Within ML-r²SCAN, the lanthanum titanium gallium sulfide LaTi4Ga4S3 (Cm, No. 8) is found to have a bandwidth of hyperbolic dispersion of 0.000 eV.